Compound & Space group & Functional & Absorptive part of the interband relative permittivity at 0.75 eV \\
\hline
Y6Ir5 & C2/m & ML-r2SCAN+rVV10 & 46.2 \\
Lu4Mo5Re3 & R-3m & ML-DFT-r2SCAN & 58 \\